Surrogate-model predictions

Crystal & Functional & Remark & Work of separation per unit area [J/m2] \\
\hline
rhombohedral B$_{13}$C$_2$(0001) on oP$_{10}$-CrB$_4$(001) & ML-predicted r2SCAN+rVV10 & - & 4.88 \\
orthorhombic Pt$_2$Ge$_3$(100) on cubic SnTe(110) & ML-predicted r2SCAN+rVV10 & this method failed a lab check: work of separation & 1.36 \\